* YCo4Al [P-6m2]: ML-r2SCAN reflectivity (633 nm) 61.1 %